Estimated by a model fitted to DFT

tetragonal MoB(001) grown on cubic GaSb(110) by estimated r²SCAN+rVV10 (remark: this method failed a lab check: work of separation) -> work of separation W_sep 1.6 J m⁻²
tetragonal InGaP2(100) [zincblende (110)] grown on cubic Rb2SnCl6(110) by estimated r²SCAN+rVV10 -> work of separation W_sep 0.2 J m⁻²
film of Ru(0001) on polar orthorhombic hafnia-type HfO2(100) by estimated r²SCAN+rVV10 (remark: this method failed a lab check: a work of adhesion's change between two substrates) -> work of separation W_sep 1.6 J m⁻²
tetragonal InGaSb2(001) [zincblende (100)] grown on cubic Li3Sb(100) by estimated r²SCAN+rVV10 -> work of separation W_sep 1.5 J m⁻²
tetragonal La2BiO2(103) grown on cubic MgAu(111) by estimated r²SCAN+rVV10 -> work of separation W_sep 1.3 J m⁻²
film of Al3Sc(111) on Sb2O3(100) by estimated r²SCAN+rVV10 (remark: this method failed a lab check: a work of adhesion's change between two substrates) -> work of separation W_sep 0.5 J m⁻²
P6/mmm LaGa2(10-12) on Pm-3m ZrRu(100) by estimated r²SCAN+rVV10 -> work of separation W_sep 3.6 J m⁻²
hexagonal VP(10-10) grown on hexagonal YInO3(10-10) by estimated r²SCAN+rVV10 (remark: this method failed a lab check: work of separation) -> work of separation W_sep 1.4 J m⁻²
hexagonal AlTi4N3(0001) grown on hexagonal Zr5Si3(10-10) by estimated r²SCAN+rVV10 -> work of separation W_sep 4.4 J m⁻²
P6/mmm YCo5(11-21) on P63/mmc Zr(0001) by estimated r²SCAN+rVV10 -> work of separation W_sep 4.2 J m⁻²
cubic NiSi2(111) grown on monoclinic In2Ge2O7(010) by estimated r²SCAN+rVV10 (remark: this method failed a lab check: work of separation) -> work of separation W_sep 2 J m⁻²
hexagonal MoS2(0001) grown on rhombohedral CaPtF6(11-20) by estimated r²SCAN+rVV10 -> work of separation W_sep 0.3 J m⁻²